Machine-learning estimates, not calculations

[ML-estimated r2SCAN+rVV10] P63/mmc Ru(10-10) on Pm-3n Mo3Ga(110): work of separation = 5.5 J/m²
[ML-estimated r2SCAN+rVV10] tetragonal Pt2Si (101) covered by orthorhombic PdGe (011): work of separation = 2.1 J/m²
[ML-estimated r2SCAN+rVV10] La(001) on Na2O(111) (antifluorite structure) (remark: this method failed a lab check: a work of adhesion's change between two substrates): work of separation = 0.9 J/m²
[ML-estimated r2SCAN+rVV10] NaCl-type TbN (100) covered by trigonal GeO2 (10-11): work of separation = 2.1 J/m²
[ML-estimated r2SCAN+rVV10] tetragonal Ca2ZnN2 (001) covered by tetragonal SrGa4 (101) (remark: this method failed a lab check: work of separation): work of separation = 1.2 J/m²
[ML-estimated r2SCAN+rVV10] rhombohedral NaHoS2 (10-14) covered by mullite-type Bi2Al4O9 (001): work of separation = 0.6 J/m²
[ML-estimated r2SCAN+rVV10] rhombohedral PdCoO2 (01-15) covered by body-centered cubic Li (111): work of separation = 3.8 J/m²
[ML-estimated r2SCAN+rVV10] cubic CuI (110) covered by CrB-type NiB (110) (remark: this method failed a lab check: work of separation): work of separation = 1.3 J/m²
[ML-estimated r2SCAN+rVV10] pyrite-type PdAs2 (100) covered by body-centered cubic W (100): work of separation = 3.8 J/m²
[ML-estimated r2SCAN+rVV10] trigonal CaI2 (0001) covered by cubic HfN (100) (remark: this method failed a lab check: work of separation): work of separation = 0.4 J/m²
[ML-estimated r2SCAN+rVV10] Fm-3m Rb2S(110) on R-3c LaAlO3(01-12): work of separation = 1 J/m²
[ML-estimated r2SCAN+rVV10] hexagonal MoP (0001) covered by orthorhombic Ta5B6 (010): work of separation = 6.6 J/m²
[ML-estimated r2SCAN+rVV10] hexagonal TiB2 (0001) covered by tetragonal Pt2Si (100): work of separation = 5 J/m²
[ML-estimated r2SCAN+rVV10] Fm-3m LuS(100) on P63/mmc Ta4AlC3(0001): work of separation = 2.3 J/m²
[ML-estimated r2SCAN+rVV10] CsCl-type ErMg (100) covered by cubic HfC (100): work of separation = 2.3 J/m²
[ML-estimated r2SCAN+rVV10] hexagonal TaSi2 (0001) covered by body-centered cubic V (111): work of separation = 4.8 J/m²
[ML-estimated r2SCAN+rVV10] tetragonal TiSb2 (110) covered by tetragonal Hf5Te4 (110): work of separation = 1.2 J/m²
[ML-estimated r2SCAN+rVV10] Ga(010) on Si-ended V3Si(111) (A15 structure) (remark: this method has passed no lab check, and failed one on pairs that react): work of separation = 2.8 J/m²
[ML-estimated r2SCAN+rVV10] L12 ScRh3 (110) covered by Cu3Au-type VIr3 (110): work of separation = 6.5 J/m²
[ML-estimated r2SCAN+rVV10] orthorhombic CaTi2O4 (010) covered by rhombohedral Ti8C5 (01-15): work of separation = 3.4 J/m²
[ML-estimated r2SCAN+rVV10] P-6m2 InSe(0001) on P-31m SrSb2O6(11-20): work of separation = 0.3 J/m²
[ML-estimated r2SCAN+rVV10] tetragonal Nb5Si3 (100) covered by tetragonal Mo5Si3 (100): work of separation = 6 J/m²
[ML-estimated r2SCAN+rVV10] orthorhombic CaNb2O4 (011) covered by orthorhombic Ca2SiO4 (110): work of separation = 1.3 J/m²
[ML-estimated r2SCAN+rVV10] Pm-3m SmRh(100) on P2/c InNbO4(11-1) (remark: this method failed a lab check: work of separation): work of separation = 2.8 J/m²